Surrogate-model predictions

ML-predicted HSE06 predicts that B at a site normally held by Hf next to a single As atom replacing O in monoclinic HfO2 has a binding energy of the neutral pair of 4.14 eV.
ML-HSE06 gives a complex of the N-on-O substitution and the Fe_Si substitutional defect at nearest-neighbour separation in α-quartz SiO2 a binding energy of the neutral pair of 1.44 eV.
ML-HSE06 predicts that substitutional Cd on the Al sublattice next to N at an O site in θ-Al2O3 (remark: shallow levels aren't counted) has a transition level above valence band (+4/+3) of 0.03 eV.
surrogate HSE06 predicts that Re on the Ga sublattice and a single Ta atom replacing Ga side by side in beta-Ga2O3 (space group C2/m) has a pair binding energy at total charge +4 of -1.31 eV.